Estimates for ideal, clean interfaces

P63/mmc C(0001) on I4/mcm Zr2Ni(110) by surrogate r2SCAN+rVV10 => work of separation 1.7 J/m²